| compound | space group | theory | remark | highest Γ-point phonon frequency [cm⁻¹] |
|---|---|---|---|---|
| Hg5ZnO6 | C2/m | ML-r²SCANh | without LO-TO splitting | 600 |
| CaSe2 | Cc, monoclinic | ML-r²SCAN | without LO-TO splitting | 247 |
| Ba3CaScO6 | R-3c, rhombohedral | ML-r²SCAN | without LO-TO splitting | 528 |
| MgNiAlO4 | P21/m | ML-r²SCAN+U | without LO-TO splitting | 751 |
| Ba2CoSbO6 | I4/mmm, tetragonal | ML-r²SCAN+U | without LO-TO splitting | 715 |
| Ti5Te4 | I4/m, tetragonal | ML-r²SCAN | without LO-TO splitting | 274 |
| MnPr2CoO5 | I4/mcm, tetragonal | ML-r²SCAN | without LO-TO splitting | 666 |
| Cu4PtO5 | P2_12_12_1, orthorhombic | ML-r²SCAN+U | without LO-TO splitting | 670 |
| Ca2TiTaO6 | C2/m, monoclinic | ML-r²SCAN+U | without LO-TO splitting | 802 |
| AgBiOF2 | Cmcm, orthorhombic | ML-r²SCAN | without LO-TO splitting | 515 |
| ordered CdTe0.75S0.25 | Pmn2_1, orthorhombic | ML-HSEsol | without LO-TO splitting | 269 |
| B13C2 | C2/m, monoclinic | ML-r²SCAN | without LO-TO splitting | 1470 |